Estimates, from a fitted model

For each compound: ML-estimated elastic constant c12 [GPa]; ML-estimated volume per atom V₀ [Å³]; ML-estimated Debye temperature [kelvin]
La6WO12 = 101 15.75 370
Al0.376Fe0.564O = 130 9.97 577
Mg2Mo3S14Yb4 = 43.1 20.1 299
Br15PdRb2Ru3 = 8.8 31.0 117
As3V5 = 77 14.62 405
GaO4V = 93 11.91 514
CaMn(CO3)2 = 75 11.10 510
Zr0.07As0.93 = 31.1 21.6 293
HfO = 146 12.10 419
CoFe3Nb2O9 = 133 11.05 448
Cs2HoAgCl6 = 17.6 30.3 169
ErNbO4 = 79 12.15 432
Ga9Ge3NiSc2 = 55 17.35 302
CoSi0.4Ge0.6 = 119 12.00 463
Fe4Ga8Tb = 47.5 15.10 366
Ce0.7Sm0.3O1.75 = 108 14.31 415
Cl5H8N = 8.3 14.07 228
Zr2.86B3.79S0.21 = 95 12.12 692
Fe2.8957Sc0.0292Ca0.081Mg0.069Al1.9Ge3O12 = 120 10.09 617
Al0.8Co6.32W0.748Cr0.132 = 165 11.54 458
Ta0.8Pr0.2 = 94 21.0 193
Br2CCd2O2 = 30.2 20.2 175
FeH3 = 54 5.73 734
TlI3 = 8.4 41.3 92.1
CrNiTe = 55 17.62 247
B2Rh = 200 8.92 593
K4Al23 = 27.3 22.0 395
GePd2Se = 89 17.15 214
Ta0.8Cr0.2 = 156 17.04 282
BrClTl2 = 17.7 30.6 129
Zn2Si0.2Ge0.8O4 = 104 13.08 387
ClFNi (P4/nmm) = 47.6 15.59 309